Estimated by a model fitted to DFT

According to ML-predicted r²SCAN+rVV10, a Ni<sub>2</sub>Si(101) [Pnma]/GaSb(111)A [F-43m] stack (remark: this method failed a lab check: work of separation) has a work of separation of 1.88 J/m². At the ML-predicted r²SCAN+rVV10 level, Fddd TiSi2(111) on C2/m Y2Si2O7(010) (remark: this method failed a lab check: work of separation) shows a work of separation of 1.31 J/m². According to ML-predicted r²SCAN+rVV10, a Hf<sub>3</sub>Si<sub>2</sub>(111) [P4/mbm]/CuAl<sub>2</sub>(101) [I4/mcm] stack has a work of separation of 3.1 J/m². At the ML-predicted r²SCAN+rVV10 level, a Pt<sub>6</sub>Si<sub>5</sub>(001) [P2<sub>1</sub>/m]/Ta<sub>3</sub>AlC<sub>2</sub>(0001) [P6<sub>3</sub>/mmc] stack shows a work of separation of 4.45 J/m².